crystal, functional, remark, result
Co(0001) on SiC(11−20) (4H structure), ML-r2SCAN+rVV10, this method failed a lab check, ideal work of separation (W_sep) 3.19 J/m²
(SiO₂)₀.₄₆₃(MgO)₀.₄₀₇(Ta₂O₅)₀.₀₈₅(Al₂O₃)₀.₀₄₅ glass, ML-r²SCAN, a learned potential made the glass, ΔE_form -2.95 eV per atom